C₁₆H₁₄K₂N₆O₅ (#5); ML-r2SCAN+rVV10; shear modulus μ 6 GPa